| crystal | symmetry | case | theory | E_vac − E_F [eV] |
|---|---|---|---|---|
| Zr2N3 | P4/nmm | (001) facet | ML-r²SCAN+rVV10 | 4.9 |
| Co2NbAl | Fm-3m | (331) surface | ML-r²SCAN+rVV10 | 4.4 |